## trigonal Rb3CaCd2F9 (P-3m1)
ML-r²SCAN with spin–orbit coupling results
linear spin-splitting coefficient for holes: 0.0000 eV Å

## tetragonal LaBiOSe2 (P4/nmm)
ML-r²SCAN with spin–orbit coupling results
linear spin-splitting coefficient for holes: 0.0000 eV Å

## tetragonal Rb2CdPd2Cl2F10 (I-42d)
ML-r²SCAN with spin–orbit coupling results
linear spin-splitting coefficient for holes: 0.0592 eV Å

## rhombohedral AgCuReCl6 (R3)
ML-r²SCAN with spin–orbit coupling results
linear spin-splitting coefficient for holes: 0.1127 eV Å

## trigonal SrTiWO6 (P-31c)
ML-r²SCAN with spin–orbit coupling results
linear spin-splitting coefficient for holes: 0.0000 eV Å

## triclinic GaS2 (P-1)
ML-r²SCAN with spin–orbit coupling results
linear spin-splitting coefficient for holes: 0.0000 eV Å

## Sr3OTe2 (C2/c)
ML-r²SCAN with spin–orbit coupling results
linear spin-splitting coefficient for holes: 0.0000 eV Å

## orthorhombic In4SeS3 (Pmn2_1)
ML-r²SCAN with spin–orbit coupling results
linear spin-splitting coefficient for holes: 0.1071 eV Å

## Sr4As2IBr (R-3m)
ML-r²SCAN with spin–orbit coupling results
linear spin-splitting coefficient for holes: 0.0000 eV Å

## monoclinic AlNbMoO7 (C2/m)
ML-r²SCAN with spin–orbit coupling results
linear spin-splitting coefficient for holes: 0.0000 eV Å

## tetragonal K3NbO4 (I4/mmm)
ML-r²SCAN with spin–orbit coupling results
linear spin-splitting coefficient for holes: 0.0000 eV Å

## monoclinic AcIn3Se6 (P2_1/m)
ML-r²SCAN with spin–orbit coupling results
linear spin-splitting coefficient for holes: 0.0000 eV Å